## Ba$_{2}$LaY$_{3}$F$_{16}$ (P1)
ML-r2SCAN results
hole mass: 12.5 m_e

## RbGaAs$_{2}$O$_{7}$ (P$\bar{1}$)
ML-r2SCAN results
hole mass: 7.9 m_e

## Ca2MnTiO5 (Ima2)
ML-r2SCAN+U results
hole mass: 5.0 m_e

## Cs2KRb9Ag6As6 (Pm)
ML-r2SCAN+rVV10 results
hole mass: 4.4 m_e

## C$_{14}$H$_{20}$N$_{2}$O$_{2}$S (P2$_{1}$)
ML-r2SCAN+rVV10 results
hole mass: 10.8 m_e

## Fe$_{2}$Ni(SeO$_{4}$)$_{2}$·6H$_{2}$O (P2$_{1}$/c)
ML-r2SCAN+U results
hole mass: 22.2 m_e

## Sr$_{4}$Cu$_{2}$H$_{3}$Br$_{9}$ (P1)
ML-r2SCAN results
hole mass: 10.8 m_e

## Cd$_{3}$Ge$_{2}$Te$_{3}$Se$_{2}$ (R3m)
ML-r2SCAN+rVV10 results
hole mass: 0.55 m_e